Estimates, from a fitted model

# ML-estimated coefficient of thermal conductivity [W/(m K)]; ML-estimated atomic volume [Å³]; ML-estimated enthalpy of formation [eV/at.]; ML-estimated highest phonon frequency [cm⁻¹]
Nb3MoZr6 = 10.2, 21, -0.07, 240
GaAg9S6 (P213) = 0.305, 19.9, -0.23, 361
H4MnO8SSr = 1.49, 10.3, -1.74, 2596
BaPr4Zr4TiO17 = 1.33, 13.8, -3.69, 781
Mn3Ge2Te6 = 1.60, 28, -0.34, 270
Al3PdP4 = 6.5, 17.8, -0.65, 451
Pr3Ge2S8Br = 0.90, 24, -1.58, 426
C(BaN)2 (I4/mcm) = 1.85, 21, -0.82, 1681